Crystal  Space group  System  Functional  Remark  Result
IrTlSi(111) surface  F$\bar{4}$3m  -  ML-r2SCAN  -  adsorption energy of S by r2SCAN -1.04 eV
AlGa3Ge2Se10  P212121  Ga and Ge on each other's sites, charge: 0  ML-r2SCAN  -  energy to exchange two nearby atoms 0.38 eV
Heusler Au$_{2}$MnAl(210) surface  -  -  an ML model of the study of adsorption in HSE06 (starting from r²SCAN's structures)  -  adsorption energy of H by HSE06 -0.15 eV
Ge$_{46}$S$_{46}$Si$_{8}$ glass  -  -  ML-r²SCAN+D3  a learned potential made the glass  formation energy -0.20 eV/atom
Lu$_{2}$Ti$_{4}$O$_{11}$  C2/c  aluminum dopant on a titanium site  ML-r²SCAN with HSE06 band edges  further charges may be stable  transition level above valence band (0/-1) 1.13 eV
Mo2B on AlGaAs2(001)  -  -  ML-r²SCAN with HSE06 band edges  this method failed a lab check  electron barrier 0.89 eV
C4H10FNGa3  P21  -  ML-r²SCAN+rVV10  -  hole mass 6.0 m_e
SrNi$_{2}$TeO$_{6}$  R3  -  ML-r²SCAN+U and HSE06  -  electronic permittivity 3.83
Y$_{6}$SiP$_{2}$Te$_{3}$  C2/m  -  ML-r²SCAN+rVV10  -  plasma frequency 3.49 eV
Na$_{3}$Tl(PO$_{4}$)$_{2}$  C2  -  ML-r2SCAN  -  electron effective mass 0.75 electron masses
film of hexagonal Sr(10$\bar{1}$1) on cubic CeO$_{2}$(110)  -  -  ML-r²SCAN+rVV10  this method failed a lab check  work of separation 2.26 J/m²
Al$_{0.76}$Ge$_{0.24}$O$_{1.62}$ glass  -  -  ML-r²SCAN with HSE06's shift  a learned potential made the glass; this method failed a lab check  estimated Tauc gap 4.76 eV